Estimates for ideal, clean interfaces

Compound	Method	Remark	Result
HfB2(11-20)/HfSi(001) interface	ML-estimated r²SCAN+rVV10	-	ideal work of separation (W_sep) 3.19 J/m^2
P6/mmm YB2(10-11) on Pm-3m LaSn3(110)	ML-estimated r²SCAN+rVV10	-	ideal work of separation (W_sep) 2.17 J/m^2
Ba3P14(010)/NaI(100) interface	ML-estimated r²SCAN+rVV10	-	ideal work of separation (W_sep) 0.2 J/m^2
Pm-3m SrTl(110) on Fm-3m K2Te(111)	ML-estimated r²SCAN+rVV10	this method failed a lab check: work of separation	ideal work of separation (W_sep) 0.32 J/m^2
Ag(001) coating on NiGe(011) (MnP structure)	ML-estimated r²SCAN+rVV10	this method has passed no lab check, and failed one on pairs that react	separation work 1.96 J/m^2
NiAl(110)/Al(100) interface	ML-estimated r²SCAN+rVV10	-	ideal work of separation (W_sep) 2.86 J/m^2
Fm-3m HfB12(100) on F-43m BN(110)	ML-estimated r²SCAN+rVV10	this method failed a lab check: work of separation	ideal work of separation (W_sep) 2.24 J/m^2
TaB2(0001)/HfRu(100) interface	ML-estimated r²SCAN+rVV10	-	ideal work of separation (W_sep) 5.62 J/m^2
Nb3B2(110)/cubic GaN(110) interface	ML-estimated r²SCAN+rVV10	this method failed a lab check: work of separation	ideal work of separation (W_sep) 3.82 J/m^2
Co2Si(101)/AgGaTe2(101) interface	ML-estimated r²SCAN+rVV10	this method failed a lab check: work of separation	ideal work of separation (W_sep) 1.9 J/m^2
Pd2Si(11-21)/tetragonal MoO2(100) interface	ML-estimated r²SCAN+rVV10	-	ideal work of separation (W_sep) 1.45 J/m^2
Nb3Te(110)/RbSmS2(10-14) interface	ML-estimated r²SCAN+rVV10	this method failed a lab check: work of separation	ideal work of separation (W_sep) 1.75 J/m^2
LaOS(201)/SnF3(100) interface	ML-estimated r²SCAN+rVV10	-	ideal work of separation (W_sep) 0.98 J/m^2
NiF2(100)/TiS3(001) interface	ML-estimated r²SCAN+rVV10	-	ideal work of separation (W_sep) 0.26 J/m^2
Rh(111)/MgCl2(0001) interface	ML-estimated r²SCAN+rVV10	this method failed a lab check: work of separation	ideal work of separation (W_sep) 0.34 J/m^2
TiRe(100)/Fe3O4(100) interface	ML-estimated r²SCAN+rVV10	-	ideal work of separation (W_sep) 4.55 J/m^2
Co2MnSn(100)/Au(100) interface	ML-estimated r²SCAN+rVV10	-	ideal work of separation (W_sep) 3.62 J/m^2
WSi2(001)/Ti(10-10) interface	ML-estimated r²SCAN+rVV10	-	ideal work of separation (W_sep) 4.76 J/m^2
LaS(100)/Ti5Te4(110) interface	ML-estimated r²SCAN+rVV10	-	ideal work of separation (W_sep) 0.82 J/m^2
RuO2(100)/TaMoN(001) interface	ML-estimated r²SCAN+rVV10	-	ideal work of separation (W_sep) 2.71 J/m^2
P21/m Nb2Se3(10-1) on Cmcm ScGe2(021)	ML-estimated r²SCAN+rVV10	-	ideal work of separation (W_sep) 0.63 J/m^2
Pnma Ni2Si(001) on Fm-3m Pt(111)	ML-estimated r²SCAN+rVV10	-	ideal work of separation (W_sep) 4.51 J/m^2
TaO2(110)/TiSi2(010) [Cmcm] interface	ML-estimated r²SCAN+rVV10	-	ideal work of separation (W_sep) 2.25 J/m^2
TaSi2(10-10)/InBi(001) interface	ML-estimated r²SCAN+rVV10	-	ideal work of separation (W_sep) 1.22 J/m^2